Surrogate-model predictions

formula & functional & remark & work of separation [J/m²] \\
\hline
I4/m Hf5Te4(110) on P63/mmc C(0001) & estimated r2SCAN+rVV10 & - & 0.38 \\
orthorhombic ZrGe$_2$(010) covered by hexagonal MoC(10-10) & estimated r2SCAN+rVV10 & - & 3.75 \\
orthorhombic RuAl$_2$(001) covered by hexagonal Sc$_5$Si$_3$(0001) & estimated r2SCAN+rVV10 & this method failed a lab check: work of separation & 2.78 \\
cubic Nb(110) covered by tetragonal Ti$_4$O$_5$(101) & estimated r2SCAN+rVV10 & - & 3.48 \\
tetragonal ZrSiO$_4$(110) covered by tetragonal ZnF$_2$(100) & estimated r2SCAN+rVV10 & - & 1.98 \\
cubic LaCd(100) covered by orthorhombic HfGe$_2$(010) & estimated r2SCAN+rVV10 & - & 3.13 \\
cubic CdTe(110) covered by cubic Yb(110) & estimated r2SCAN+rVV10 & this method failed a lab check: work of separation & 1.61 \\
orthorhombic YSi(001) covered by cubic HfMo$_2$(100) & estimated r2SCAN+rVV10 & - & 3.35 \\
orthorhombic Sr$_2$In$_2$O$_5$(100) covered by cubic ScSb(100) & estimated r2SCAN+rVV10 & this method failed a lab check: work of separation & 1.76 \\
cubic LiBr(100) covered by orthorhombic SrNb$_6$O$_{16}$(010) & estimated r2SCAN+rVV10 & - & 0.54 \\
cubic Ge(110) covered by rhombohedral InF$_3$(01-12) & estimated r2SCAN+rVV10 & - & 1.16 \\
W(110) bonded to Sr-terminated orthorhombic perovskite-structured SrSnO$_3$(010) & estimated r2SCAN+rVV10 & this method failed a lab check: a work of adhesion's change between two substrates & 1.35 \\
trigonal PbSb$_2$O$_6$(10-11) covered by hexagonal LiPd(0001) & estimated r2SCAN+rVV10 & this method failed a lab check: work of separation & 3.48 \\
cubic YRh$_2$(110) covered by orthorhombic Pd$_3$B(001) & estimated r2SCAN+rVV10 & - & 3.68 \\
tetragonal AgAlTe$_2$(110) covered by cubic FeSi(110) & estimated r2SCAN+rVV10 & - & 1.71 \\
tetragonal Sr$_2$TiO$_4$(001) covered by tetragonal MgAs$_4$(101) & estimated r2SCAN+rVV10 & - & 0.7 \\
Ir (111)/BaSnF6 (11-20) junction & estimated r2SCAN+rVV10 & this method failed a lab check: work of separation & 0.45 \\
cubic MgCu$_2$(111) covered by hexagonal YCo$_5$(0001) & estimated r2SCAN+rVV10 & - & 3.95 \\
rhombohedral HgIn(11-20) covered by cubic YbHg(110) & estimated r2SCAN+rVV10 & - & 1.78 \\
Sn(100) bonded to Y-terminated aluminium diboride-structured YB$_2$(11−21) & estimated r2SCAN+rVV10 & this method has passed no lab check, and failed one on pairs that react & 1.86 \\
cubic TiN(100) covered by hexagonal PtSb(10-10) & estimated r2SCAN+rVV10 & - & 0.91 \\
rhombohedral RbNdS$_2$(10-14) covered by tetragonal NbPd$_3$(112) & estimated r2SCAN+rVV10 & this method failed a lab check: work of separation & 1.16 \\
hexagonal Co(0001) covered by orthorhombic CrB(021) & estimated r2SCAN+rVV10 & - & 5.46 \\
R-3m Pt3Te4(0001) on P6/mmm ThIr5(0001) & estimated r2SCAN+rVV10 & - & 2.31 \\